Machine-learning estimates, not calculations

When a defect pair of a Mn-on-Al substitution and an Y-on-Al substitution in sapphire (aluminium oxide) is calculated with estimated DFT-HSE06 (remark: shallow levels aren't counted), the E(+2/+1) - E_VBM is 0.81 eV.

We ran ML-predicted DFT-HSE06 on a defect pair of a F-on-Si substitution and the Cu interstitial in 4H-carborundum and found that its binding energy E_b ((F(Si)–Cu(i))⁺² from F(Si)⁺¹ + Cu(i)⁺¹, > 0 is attractive) is 0.92 eV.

When vacancy-mediated N diffusion on the O sublattice in hafnium dioxide (HfO2) (space group P2_1/c) (monoclinic, triply positive) is calculated with surrogate DFT-HSE06, the migration barrier is 2.05 eV.